crystal  symmetry  theory  surface energy [J/m²]
NaBiHf2Se6(100) surface  P-1, triclinic  ML-r²SCAN  0.2
TaIr(0001) surface  P-6m2, hexagonal  ML-r²SCAN  2.6